ML estimates for materials that may not exist (not simulated directly):

ML-HSE06 hybrid DFT gives tetragonal N2 Nb1 Zr1 (I4₁/amd, no. 141) a predicted E_gap of 0.00 eV.